Estimates, from a fitted model

For each compound: ML-estimated ΔH_f [eV/atom]; ML-estimated Debye temperature [K]; ML-estimated highest zone-centre phonon frequency [cm⁻¹]; ML-estimated bulk modulus [GPa]; ML-estimated total thermal conductivity [W m⁻¹ K⁻¹]
Ge2Se, -0.19, 239, 271, 36.7, 4.52
Cu₇Se₆S, -0.21, 221, 311, 64, 6.4
La₂Pb₂O₅S₂, -2.25, 267, 619, 75, 1.54
PCuH₃O₅, -1.55, 427, 3474, 42.8, 2.91
Co₂InSn, -0.07, 313, 234, 133, 18.1
Ti₄Sn (space group P6₃/mmc), -0.30, 350, 273, 112, 4.00
dysprosium trihydride, -0.63, 428, 1501, 89, 6.5
tantalum tribromide, -1.05, 146, 278, 20.2, 1.60